Machine-learning estimates, not calculations

According to surrogate r2SCAN+rVV10, monoclinic TaSb2(10-1) grown on orthorhombic Al4CO4(010) (remark: this method failed a lab check: work of separation) has a work of separation of 0.77 J/m². At the surrogate r2SCAN+rVV10 level, tetragonal Ca4Sb2O(001) grown on cubic InSb(100) shows a work of separation of 0.71 J/m². At the surrogate r2SCAN+rVV10 level, cubic ZnSe2(110) grown on monoclinic SrBi2O4(100) shows a work of separation of 0.32 J/m². At the surrogate r2SCAN+rVV10 level, a film of La(111) on baddeleyite-type ZrO2(111) (remark: this method failed a lab check: a work of adhesion's change between two substrates) shows a work of separation of 1.6 J/m².